Predictions of a model fitted to DFT for possibly hypothetical materials (not first-principles results)

Interstitial Mg in HfSiO4 in I41/amd was studied in an ML model of the study of a defect (r²SCAN, against HSE06's band edges) (remark: further charges may be stable), where its defect formation energy at mid-gap under the most favorable growth conditions equals 1.9 eV.
Within ML-r2SCAN, CuZrBiP in P-6m2 is found to have a predicted bandgap energy of 0.0 eV.
rhombohedral GaZn3Mg2 in No. 166 was studied in ML-r2SCAN, where its plasma frequency equals 7.4 eV.
Within ML-r²SCAN+rVV10, amorphous Hf0.63Y0.22Si0.15OxNy (N/(N+O) = 0.13) (remark: a learned potential made the glass) is found to have a formation energy per atom of -3.4 eV/atom.
Cu2WTcO6 in R-3 was studied in ML-r²SCAN+U, where its average electron effective mass equals 0.8 m_0.
Within ML-r2SCAN, hexagonal PdCu7Hf4 (11-22) in No. 191 is found to have a γ_surf of 1.9 J m⁻².
Within ML-r2SCAN, Bi4Ag3In in R-3m is found to have a shear modulus μ of 13 GPa.
monoclinic AgS2IO8 in No. 12 was studied in ML-r²SCAN+rVV10, where its hole effective mass equals 5 m_0.
Within ML-r²SCAN+rVV10, amorphous Ge49S34Te12Ti5 (remark: a learned potential made the glass) is found to have a formation energy per atom of -0.2 eV/atom.
Within ML-r²SCAN+rVV10, monoclinic CdAc2Br8 in No. 12 is found to have a shear modulus μ of 9 GPa.
The dilute limit of Al doping in A15 W was studied in ML-r2SCAN, where its solution energy E_sol (elemental solute reference) equals 0.0 eV.
Within ML-r²SCAN+rVV10 with HSE06 band edges, the TaB2 (10-11) (P6/mmm)/AlN (11-20) (P63mc) interface (remark: this method failed a lab check) is found to have an n-type Schottky barrier of 2.5 eV.
Within ML-r²SCAN on a learned potential's paths, Pd_i migration in tetragonal PdInMgY2 in No. 127 (path: the easiest) is found to have a migration barrier of 0.7 eV.
Within ML-r2SCAN, amorphous Ni74La21P5 (remark: a learned potential made the glass) is found to have a formation energy per atom of -0.3 eV/atom.
Ta2AlC (0001) (P63/mmc) deposited on Pt3Si (11-1) (C2/m) was studied in ML-r²SCAN+rVV10 (remark: this method failed a lab check), where its ideal work of separation equals 5.2 J m⁻².
LaGa2 (10-12) (P6/mmm) deposited on Y6WO12 (01-12) (R-3) was studied in ML-r²SCAN+rVV10 (remark: this method failed a lab check), where its ideal work of separation equals 1.7 J m⁻².
amorphous Co68Fe17P15 was studied in ML-r2SCAN (remark: a learned potential made the glass; the modulus is about 15% above a fully relaxed glass's), where its Young's modulus E equals 159 GPa.
Within ML-HSE06, Rb vacancy in CuRbZrSe3 in Cmcm (remark: further charges may be stable) is found to have a charge-state transition level (0/1−) referenced to the VBM of 0.0 eV.
cubic Th2CIn in No. 227 was studied in ML-r²SCAN+rVV10, where its ΔHf equals -0.4 eV/atom.
Within ML-r²SCAN+rVV10, the (110) surface of MoMn in Pm-3m is found to have a γ_surf of 2.6 J m⁻².
monoclinic Al3RbTe4 in No. 10 was studied in ML-r²SCAN+rVV10, where its predicted bandgap energy equals 1.7 eV.
hexagonal Ta3CsSi6N12 (10-11) in No. 189 was studied in ML-r2SCAN, where its γ_surf equals 1.5 J m⁻².
trigonal Ag6Ni12Co3Ga2Zn (0001) in No. 164 was studied in ML-r2SCAN, where its work function Φ equals 4.3 eV.
monoclinic Sn3InMgLiCs2 in No. 12 was studied in ML-r²SCAN+rVV10, where its isotopically pure average lattice thermal conductivity at 300 K (r2SCAN, BTE) equals 0.6 W/mK.
monoclinic SnAcS3 in No. 14 was studied in ML-r²SCAN+rVV10, where its predicted bandgap energy equals 1.8 eV.
Within an ML model of a dielectric-dependent hybrid with spin–orbit coupling, β-Al0.75In0.25GaO3/β-Al1.25In0.5Ga0.25O3, (001) orientation, at the in-plane lattice constant of β-AlIn0.5Ga0.5O3 (remark: this method failed a lab check) is found to have a CBO (β-Al1.25In0.5Ga0.25O3 − β-Al0.75In0.25GaO3) of 0.0 eV.
Within ML-r2SCAN, trigonal Nb2CdRa3O9 in No. 164 is found to have a hole effective mass of 1.8 m_0.
triclinic W4SnNi2V2Nb2Mn in No. 2 was studied in ML-r2SCAN, where its plasma frequency equals 2.2 eV.
the α-cristobalite-structured SiO2 (101)/Cu3Au (111) interface was studied in ML-r²SCAN+rVV10 (remark: this method failed a lab check), where its ideal work of separation equals 0.3 J m⁻².
Neutral V_N in orthorhombic Zr2BN in No. 63 (N-rich conditions) was studied in ML-r2SCAN, where its E_form equals 3.8 eV.
Within ML-r2SCAN, tetragonal Pd6MoMg in No. 123 is found to have a plasma frequency of 2.7 eV.
Within ML-r²SCAN+rVV10, SrAg2PuCl8 in P-1 is found to have a hole effective mass of 4 m_0.